# Values estimated by a neural network for possibly hypothetical materials (not simulated directly)

compound  symmetry  method  remark  highest zone-center phonon [cm-1]
yttrium hafnium oxide (Y4Hf3O12)  P-1  ML-DFT (r2SCAN)  without LO-TO splitting  721
C7H3N2NaO6  P3121  ML-r²SCAN+rVV10  without LO-TO splitting  3231
strontium beryllium zinc fluoride (SrBe3ZnF10)  C2221  ML-DFT (r2SCAN)  without LO-TO splitting  921
lanthanum scandium oxide (La2ScO2)  I4/mmm  ML-DFT (r2SCAN)  without LO-TO splitting  406
radium lutetium tantalum oxide (Ra2LuTaO6)  R-3m  ML-PBE0  without LO-TO splitting  827
mercury zinc sulfide (HgZnS2)  I-42d  ML-r²SCANh  without LO-TO splitting  320
B2CaLi4O6  Pnnm  ML-DFT (r2SCAN)  without LO-TO splitting  1359
BeGaN3Si  Cc  ML-DFT (r2SCAN)  without LO-TO splitting  912
nickel manganese fluoride (NiMn2F6)  R3  ML-r²SCAN+U  without LO-TO splitting  484
sodium chromium uranium selenide (Na2Cr2USe6)  C2/m  ML-DFT (r2SCAN)  without LO-TO splitting  254
scandium gallium nitride (ScGaN2)  I-42d  ML-DFT (r2SCAN)  without LO-TO splitting  675
V2F7  Imma  ML-r²SCAN+U  without LO-TO splitting  739
CrHgLi2MnO13Si4  P-1  ML-r²SCAN+U  without LO-TO splitting  1102
GeTe4Y2  C2/m  ML-r²SCAN+rVV10  without LO-TO splitting  187
Fe4Ge2Se2Sr5Te12  Pmn21  ML-r²SCAN+rVV10  without LO-TO splitting  279
In9Sn9Rh2Au2 intermetallic  P-62c  ML-DFT (r2SCAN)  without LO-TO splitting  186
gallium chromium fluoride (GaCrF6)  R-3  ML-r²SCAN+U  without LO-TO splitting  640
gadolinium magnesium zirconium oxide (Gd2MgZrO6)  P21/c  ML-DFT (r2SCAN)  without LO-TO splitting  675
Cs3KLi2V2Se8  P-3m1  ML-r²SCAN+rVV10  without LO-TO splitting  457
calcium tin oxide (Ca5SnO6)  C2/m  ML-r²SCAN+rVV10  without LO-TO splitting  481
calcium metaborate  P21  ML-DFT (r2SCAN)  without LO-TO splitting  1265
potassium manganese niobium oxide (K2MnNb6O18)  R-3  ML-r²SCAN+U  without LO-TO splitting  924
C4Mg2N8SrZn  P1  ML-r²SCANh  without LO-TO splitting  2241
K2Ag3Pt9S  Pna21  ML-DFT (r2SCAN)  without LO-TO splitting  350